{"compound": "C4H8CuN4O8", "space_group": "C2/c, #15", "method": "ML-r²SCAN+rVV10", "cohesive energy [eV/atom]": 4.32}
{"compound": "LiBiRuO4", "space_group": "P4122", "method": "ML-r²SCAN", "cohesive energy [eV/atom]": 4.42}